Estimated by a model fitted to DFT

## 4H-carborundum, C-on-Si antisite next to a Zn dopant on a Si site (CSi–ZnSi)
ML-HSE06 hybrid DFT results
binding energy of the complex for neutral pair from neutral constituents (energy released on pairing): 0.36 eV

## monoclinic zirconium oxide, Al dopant on a Zr site next to Co in an interstitial position (Al(Zr)–Co(i))
surrogate HSE06 hybrid DFT results
remark: shallow levels aren't counted
(+2/+1) defect level above the top of the valence band: 1.56 eV